ML-r2SCAN gives a neutral copper vacancy (V_Cu) in Cu3Hf5 (No. 193) (μ_Cu at the Cu-rich limit) a formation energy of 1.47 eV.
ML-r2SCAN gives a neutral palladium vacancy (V_Pd) in CoPdS3 (No. 62) (μ_Pd at the Pd-rich limit) a formation energy of 1.62 eV.
ML-r2SCAN+rVV10 predicts that a neutral sulfur vacancy (V_S) in LaS3Sb (No. 160) (μ_S at the S-rich limit) has a formation energy of 1.84 eV.
ML-r2SCAN predicts that a neutral F vacancy in Tl2BeF4 (Pnma) (F-rich) has a formation energy of 5.61 eV.
ML-r2SCAN gives a neutral iridium vacancy (V_Ir) in AuHfIrRh (No. 8) (μ_Ir at the Ir-rich limit) a formation energy of 1.55 eV.
ML-r2SCAN gives a neutral strontium vacancy (V_Sr) in FeHgO3SSr2 (No. 129) (μ_Sr at the Sr-rich limit) a formation energy of 5.50 eV.
ML-r2SCAN gives a neutral barium vacancy (V_Ba) in Ba5Rh2Zn5 (No. 12) (μ_Ba at the Ba-rich limit) a formation energy of 1.51 eV.
ML-r2SCAN gives a neutral yttrium vacancy (V_Y) in F3SiY4 (No. 6) (μ_Y at the Y-rich limit) a formation energy of 1.51 eV.
ML-r2SCAN predicts that a neutral neodymium vacancy (V_Nd) in Dy3Nd (No. 194) (μ_Nd at the Nd-rich limit) has a formation energy of 1.97 eV.
ML-r2SCAN gives a neutral manganese vacancy (V_Mn) in CoFeMnSb (No. 216) (μ_Mn at the Mn-rich limit) a formation energy of 0.62 eV.
ML-r2SCAN predicts that a neutral oxygen vacancy (V_O) in La2O7Pd2 (No. 227) (μ_O at the O-rich limit) has a formation energy of 2.19 eV.
ML-r2SCAN+rVV10 predicts that a neutral cadmium vacancy (V_Cd) in Cd3S2Se (No. 43) (μ_Cd at the Cd-rich limit) has a formation energy of 3.91 eV.
ML-r2SCAN+U predicts that a neutral chromium vacancy (V_Cr) in CrGeO4 (No. 109) (μ_Cr at the Cr-rich limit) has a formation energy of 9.89 eV.
ML-r2SCAN gives a neutral iron vacancy (V_Fe) in FeGeTa (No. 189) (μ_Fe at the Fe-rich limit) a formation energy of 0.99 eV.
ML-r2SCAN gives a neutral tungsten vacancy (V_W) in AlC2W2Zr (No. 194) (μ_W at the W-rich limit) a formation energy of 1.74 eV.
ML-r2SCAN gives a neutral barium vacancy (V_Ba) in Ba5Hf4Mg (No. 12) (μ_Ba at the Ba-rich limit) a formation energy of 1.13 eV.
ML-r2SCAN+rVV10 predicts that a neutral nitrogen vacancy (V_N) in C18H20N2 (No. 14) (μ_N at the N-rich limit) has a formation energy of 2.06 eV.
ML-r2SCAN predicts that a neutral lanthanum vacancy (V_La) in CaLaY (No. 129) (μ_La at the La-rich limit) has a formation energy of 1.45 eV.
ML-r2SCAN predicts that a neutral rhodium vacancy (V_Rh) in Cr3Rh7 (No. 12) (μ_Rh at the Rh-rich limit) has a formation energy of 2.11 eV.
ML-r2SCAN gives a neutral hydrogen vacancy (V_H) in C14H20O3 (No. 2) (μ_H at the H-rich limit) a formation energy of 1.67 eV.
ML-r2SCAN+U+rVV10 gives a neutral molybdenum vacancy (V_Mo) in F5Mo (No. 57) (μ_Mo at the Mo-rich limit) a formation energy of 10.86 eV.
ML-r2SCAN predicts that a neutral sulfur vacancy (V_S) in CuGa5S8 (No. 5) (μ_S at the S-rich limit) has a formation energy of 2.16 eV.
ML-r2SCAN gives a neutral nitrogen vacancy (V_N) in Mo3N6Si2Y8 (No. 6) (μ_N at the N-rich limit) a formation energy of 3.47 eV.
ML-r2SCAN predicts that a neutral Ti vacancy in Y14Ti37Tc2Ni21Mo (P2/c) (Ti-rich) has a formation energy of 0.96 eV.
ML-r2SCAN predicts that a neutral magnesium vacancy (V_Mg) in Mg4O7Ra3 (No. 71) (μ_Mg at the Mg-rich limit) has a formation energy of 6.61 eV.
ML-r2SCAN predicts that a neutral germanium vacancy (V_Ge) in GeS2 (No. 152) (μ_Ge at the Ge-rich limit) has a formation energy of 2.93 eV.
ML-r2SCAN gives a neutral hydrogen vacancy (V_H) in H12CN4O (No. 2) (μ_H at the H-rich limit) a formation energy of 1.69 eV.
ML-r2SCAN predicts that a neutral Co vacancy in Ba2Co2O5 (P-1) (Co-rich) has a formation energy of 3.52 eV.
ML-r2SCAN predicts that a neutral Mn vacancy in Hf2Mn3Ga6Cu7 (Pm) (Mn-rich) has a formation energy of 0.71 eV.
ML-r2SCAN predicts that a neutral tin vacancy (V_Sn) in MnSe4Sn2 (No. 166) (μ_Sn at the Sn-rich limit) has a formation energy of 0.92 eV.
ML-r2SCAN predicts that a neutral copper vacancy (V_Cu) in L21 AlCu2Ti (μ_Cu at the Cu-rich limit) has a formation energy of 0.74 eV.
ML-r2SCAN gives a neutral magnesium vacancy (V_Mg) in Ag2Mg3Sr (No. 191) (μ_Mg at the Mg-rich limit) a formation energy of 1.04 eV.